Learned estimates of DFT results for real and hypothetical materials

Si(110)/Sc₅Si₃ interface, with segregated Li
functional: ML-r2SCAN with HSE06 band edges
remark: this method failed a lab check
barrier height Φ_Bn: 0.20 eV

Ir3La on amorphous ZrO2
functional: ML-r2SCAN meta-GGA
remark: a learned potential made the glass
unrelaxed work of separation: 2.80 J/m2